{"compound": "Ca₂MgNi₁₆", "space_group": "R3m", "method": "ML-r2SCAN", "heat of formation [eV atom⁻¹]": -0.06}
{"compound": "NdRhGe", "space_group": "Pnma", "system": "neutral Rh vacancy, Rh-rich", "method": "ML-r2SCAN", "defect formation energy [eV]": 1.90}
{"compound": "Sn₀.₅₁Ga₀.₂₇Zn₀.₂₂O₁.₆₄₅ glass", "method": "ML-r2SCAN+rVV10", "remark": "a learned potential made the glass", "modulus of elasticity [GPa]": 122}
{"compound": "La7ScO12", "space_group": "C2/c", "system": "(21-1) surface, from the bulk band edges", "method": "ML-r2SCAN", "ionization potential (IP) [eV]": 5.28}
{"compound": "Mg₂Pd₅PtSi₂", "space_group": "P3m1", "method": "ML-r2SCAN", "Drude plasma frequency [eV]": 5.11}
{"compound": "NaMgAs(001)/monoclinic Ga₂O₃(100) interface", "method": "ML-r2SCAN+rVV10 with HSE06 band edges", "valence band offset ΔE_v (positive if lower in Ga₂O₃) [eV]": 3.68}
{"compound": "BaNaMn₃SbS₆", "space_group": "P1", "method": "ML-r2SCAN", "modulus of elasticity in shear [GPa]": 15.6}
{"compound": "Zr₄Te₁₀Pt₃W₃Se₁₂", "space_group": "P1̄", "method": "ML-r2SCAN+rVV10", "bulk elastic modulus [GPa]": 29.3}
{"compound": "Cs₂Tl₁₄TcHg₇Te₁₄S₂ (112̄1)", "space_group": "P3m1", "system": "from the bulk band edges", "method": "ML-r2SCAN", "ionization potential (IP) [eV]": 4.45}
{"compound": "monoclinic Al₂O₃(100)/c-BN(110) interface", "method": "ML-r2SCAN+rVV10 with HSE06 band edges", "valence band offset ΔE_v (positive if lower in BN) [eV]": -0.81}
{"compound": "AlP(110)/AgCl(100) interface, coincidence cell 4", "method": "ML-r2SCAN+rVV10 with HSE06 band edges", "valence band offset ΔE_v (positive if lower in AgCl) [eV]": 1.19}
{"compound": "Al₀.₅₆Si₀.₂₆B₀.₁₈O₁.₆₃ glass", "method": "ML-r2SCAN", "remark": "a learned potential made the glass", "ε(0)": 6.05}
{"compound": "Ca₃EuMn₂O₈", "space_group": "P4mm", "system": "neutral missing oxygen atom (VO), μ_O at the O-rich limit", "method": "ML-r2SCAN", "defect formation energy [eV]": 2.58}
{"compound": "LaMg₃Si₈", "space_group": "C2/m", "method": "ML-r2SCAN", "Drude plasma frequency [eV]": 3.25}
{"compound": "BaAuP (001)", "space_group": "Cmcm", "method": "ML-r2SCAN", "specific surface energy [J/m2]": 0.58}
{"compound": "Fr₂Mg₂W₃O₁₂", "space_group": "P2₁3", "method": "ML-r2SCAN+U", "modulus of elasticity in shear [GPa]": 27.3}
{"compound": "CaLa₂S₄", "space_group": "Pnma", "method": "ML-r2SCAN+rVV10", "effective mass of electrons [m0]": 0.69}
{"compound": "Cs2Na3PaCr2P4S18", "space_group": "C2", "method": "ML-r2SCAN and r2SCAN+rVV10", "low-frequency dielectric constant": 8.6}
{"compound": "KBaScMoO₆", "space_group": "P6₃mc", "method": "ML-r2SCAN", "bulk elastic modulus [GPa]": 102}
{"compound": "Hf4NiN2", "space_group": "Cmcm", "method": "ML-r2SCAN", "Drude plasma frequency [eV]": 3.45}
{"compound": "Si₀.₅₅Y₀.₂₆B₀.₁₄Al₀.₀₅O₁.₇₇₅ glass", "method": "ML-r2SCAN+rVV10", "remark": "a learned potential made the glass", "modulus of elasticity [GPa]": 74}
{"compound": "CsRb₃AlTlBr₈", "space_group": "Fm3̄", "method": "ML-r2SCAN+rVV10", "effective mass of electrons [m0]": 0.81}
{"compound": "ZrNi₄TeBr₂O₇", "space_group": "P1̄", "method": "ML-r2SCAN+U", "bulk elastic modulus [GPa]": 61}
{"compound": "GaAs(001) contacted by Li", "method": "ML-r2SCAN", "energy per unit interface area [J/m2]": -2.67}
{"compound": "CsBaHfTaO6", "space_group": "Cmcm", "method": "ML-r2SCAN", "estimated band-gap energy [eV]": 2.91}
{"compound": "Fe₃Pm₈ (110)", "space_group": "C2/c", "method": "ML-r2SCAN", "E_ad of F using r²SCAN [eV]": -3.12}
{"compound": "YVIr₂", "space_group": "P3̄1m", "method": "ML-r2SCAN", "bulk elastic modulus [GPa]": 184}
{"compound": "La₆Y₂Te₄As₃S", "space_group": "I4̄m2", "method": "ML-r2SCAN+rVV10", "heat of formation [eV atom⁻¹]": -1.91}
{"compound": "NiSi₂(110) covered by MgAg(110)", "method": "ML-r2SCAN+rVV10", "remark": "this method failed a lab check", "ideal work of separation [J/m2]": 2.05}
{"compound": "Hf₃Nb₄Al₂Mo₃", "space_group": "I4̄", "method": "ML-r2SCAN", "heat of formation [eV atom⁻¹]": -0.17}
{"compound": "Bi₃Cu/a-ZrO₂", "method": "ML-r2SCAN", "remark": "a learned potential made the glass", "unrelaxed work of separation [J/m2]": 0.17}
{"compound": "I-42d CuGaTe2(110) on F-43m AlP(110)", "method": "ML-r2SCAN+rVV10 with HSE06 band edges", "valence band offset ΔE_v (positive if lower in AlP) [eV]": 1.17}